Rough figures, taken from calculations and perturbed at random

- molybdenum, vacancy-assisted diffusion of substitutional zinc on molybdenum sites: approximate r²SCAN 3D migration energy barrier E<sub>m</sub> 1.27 eV
- zircon-type ZrSiO<sub>4</sub> (I4<sub>1</sub>/amd), Co<sub>i</sub> diffusion, +3 charge state: approximate r²SCAN (remark: At the highest saddle the closed shell isn't the lowest electronic state; If the spin changes on the way, to 4 unpaired electrons, the barrier in r2SCAN could be as low as 1.07 eV; If the spin changes on the way, to 4 unpaired electrons, the barrier in HSE06 could be as low as 0.86 eV; If the spin changes on the way, to 2 unpaired electrons, the barrier in r2SCAN in the smaller cell could be as low as 1.23 eV) migration barrier along [0 0 1] 1.57 eV
- 3C-silicon carbide (F-43m), As<sub>i</sub> diffusion, +1 charge state, unpaired electrons: 2: approximate HSE06 (remark: If the spin changes on the way, to 0 unpaired electrons, the barrier in r2SCAN could be as low as 3.18 eV; If the spin changes on the way, to 0 unpaired electrons, the barrier in HSE06 could be as low as 3.10 eV) 3D migration energy barrier E<sub>m</sub> 3.03 eV
- rhombohedral lanthanum aluminate (R-3c), Ge<sub>i</sub> diffusion, neutral: approximate r²SCAN (remark: r2SCAN's barrier changed by -0.39 eV from the smaller supercell to the larger, so it may not be converged in the cell's size) 3D migration energy barrier E<sub>m</sub> 1.8 eV
- monoclinic zirconia (P2<sub>1</sub>/c), vacancy-assisted diffusion of substitutional chlorine on oxygen sites, +3 charge state: approximate HSE06 (1 0 0) in-plane migration barrier 1.71 eV
- silicon, vacancy-assisted diffusion of substitutional selenium on silicon sites, neutral, unpaired electrons: 2: approximate HSE06 (remark: If the spin changes on the way, to 0 unpaired electrons, the barrier in r2SCAN could be as low as 2.00 eV; If the spin changes on the way, to 0 unpaired electrons, the barrier in HSE06 could be as low as 2.01 eV) 3D migration energy barrier E<sub>m</sub> 2.47 eV
- bixbyite yttrium oxide (Ia-3), vacancy-assisted diffusion of substitutional titanium on yttrium sites, -2 charge state: approximate r²SCAN 3D migration energy barrier E<sub>m</sub> 2.84 eV
- MoS2 (P63/mmc), Ti migration by the interstitial mechanism, bulk 2H, charge +2, unpaired electrons: 2: approximate HSE06 (remark: r2SCAN's barrier changed by -0.16 eV from the smaller supercell to the larger, so it may not be converged in the cell's size) (0 0 1) in-plane migration barrier 1.31 eV
- gold, vacancy-assisted diffusion of substitutional nickel on gold sites: approximate r²SCAN (remark: 2 of the search's elastic bands or relaxations gave no result, which could hide a lower path) 3D migration energy barrier E<sub>m</sub> 0.76 eV
- aluminum nitride, Sn<sub>i</sub> diffusion, neutral: approximate HSE06 (remark: r2SCAN's barrier changed by +0.33 eV from the smaller supercell to the larger, so it may not be converged in the cell's size) (0 0 1) in-plane migration barrier 1.08 eV
- platinum, vacancy-assisted diffusion of substitutional vanadium on platinum sites: approximate r²SCAN (remark: In r2SCAN the guest polarises the host, so that the supercell has 14 Bohr magnetons at the lowest form, and 4 at the saddle) 3D migration energy barrier E<sub>m</sub> 1.79 eV
- rhombohedral yttrium oxyfluoride (R-3m), Au<sub>i</sub> diffusion, -1 charge state: approximate r²SCAN (remark: In r2SCAN a form with the displaced host atom further from the guest, or the host further rearranged, lies up to 0.4 eV below the lowest compact form) (0 0 1) in-plane migration barrier 0.75 eV
- SrTiO3 (I4/mcm), Cl migration by the vacancy mechanism, tetragonal, on O's site, paired with a vacancy of O, charge +3: approximate HSE06 (remark: The guest and the vacancy have formal charges of one sign, so they may repel, and be kept together only by the definition) 3D migration energy barrier E<sub>m</sub> 0.46 eV
- rhombohedral lithium tantalate (R3c), Zr<sub>i</sub> diffusion, +4 charge state: approximate r²SCAN (remark: The r2SCAN search in the smaller supercell gave a path whose top lies 0.2 eV above this path's highest saddle in that same cell; In r2SCAN the search met a form with two or more host atoms on other elements' sites, 1.7 eV under the path's top) 3D migration energy barrier E<sub>m</sub> 4.58 eV
- rutile tin dioxide (P4<sub>2</sub>/mnm), Sb<sub>i</sub> diffusion, +3 charge state: approximate r²SCAN migration barrier along [1 -1 0] 1.53 eV
- α-quartz silica (P3<sub>2</sub>21), Ga<sub>i</sub> diffusion, +1 charge state: approximate r²SCAN migration barrier along [0 0 1] 0.4 eV
- C54 titanium disilicide (Fddd), C<sub>i</sub> diffusion: approximate r²SCAN migration barrier along [1 0 0] 0.95 eV
- magnesium oxide, Al<sub>i</sub> diffusion, +3 charge state: approximate HSE06 3D migration energy barrier E<sub>m</sub> 1.53 eV
- hexagonal lanthanum oxide (P-3m1), Ru<sub>i</sub> diffusion, +2 charge state: approximate r²SCAN (remark: If the spin changes on the way, to 2 unpaired electrons, the barrier in r2SCAN could be as low as 2.71 eV; If the spin changes on the way, to 2 unpaired electrons, the barrier in HSE06 could be as low as 2.69 eV) (0 0 1) in-plane migration barrier 3.85 eV